Estimated by a model fitted to DFT

We ran ML-predicted r2SCAN+rVV10 on P4/mmm TlAlF4(001) covered by Im-3m W(100) (remark: this method failed a lab check: work of separation) and found that its work of separation is 0.59 J/m2.
When P42/mnm GeO2(110) covered by Ima2 Ba2In2O5(100) is calculated with ML-predicted r2SCAN+rVV10, the work of separation is 2.14 J/m2.
We ran ML-predicted r2SCAN+rVV10 on P21/m MoTe2(001) on I4/m Ta4N5(100) and found that its work of separation is 0.98 J/m2.
We ran ML-predicted r2SCAN+rVV10 on Pm-3m CsPbCl3(100) covered by Imm2 Cu2GeTe3(010) (remark: this method failed a lab check: work of separation) and found that its work of separation is 0.37 J/m2.
We ran ML-predicted r2SCAN+rVV10 on I-42d CuPN2(100) covered by P63mc CdSe(0001)A and found that its work of separation is 1.43 J/m2.
When P63/mmc Re(0001) covered by P4/mmm SrNb4O6(001) is calculated with ML-predicted r2SCAN+rVV10, the work of separation is 1.74 J/m2.
We ran ML-predicted r2SCAN+rVV10 on P-3m1 CaMg2As2(0001) covered by Pnma Ca2Ge(100) and found that its work of separation is 0.89 J/m2.
We ran ML-predicted r2SCAN+rVV10 on Fd-3m LaPt2(110) on Pm-3m BaMoO3(110) and found that its work of separation is 1.89 J/m2.
When C2/m MgV2O6(001) covered by P63/mmc RhTe(10-10) is calculated with ML-predicted r2SCAN+rVV10 (remark: this method failed a lab check: work of separation), the work of separation is 0.3 J/m2.
We ran ML-predicted r2SCAN+rVV10 on Pm-3m LaZn(100) on Pnma PtGe(011) and found that its work of separation is 2.75 J/m2.
We ran ML-predicted r2SCAN+rVV10 on P4/nmm PbClF(001) covered by F-43m InP(110) and found that its work of separation is 0.4 J/m2.
When R3c Ag3AsS3(11-20) covered by P6/mmm TiB2(10-12) is calculated with ML-predicted r2SCAN+rVV10 (remark: this method failed a lab check: work of separation), the work of separation is 2.67 J/m2.
When Fd-3m LuIr2(110) on Cmcm TiSi2(021) is calculated with ML-predicted r2SCAN+rVV10, the work of separation is 4.6 J/m2.
When R3m NiS(10-11) covered by P4/mcc TaTe4(100) is calculated with ML-predicted r2SCAN+rVV10, the work of separation is 0.52 J/m2.
When Be(0001) on CaO(110) (rock salt structure) is calculated with ML-predicted r2SCAN+rVV10 (remark: this method failed a lab check: a work of adhesion's change between two substrates), the work of separation is 1.83 J/m2.
We ran ML-predicted r2SCAN+rVV10 on I4/mcm TiSb2(110) covered by I4/mmm NbPd3(001) and found that its work of separation is 3.09 J/m2.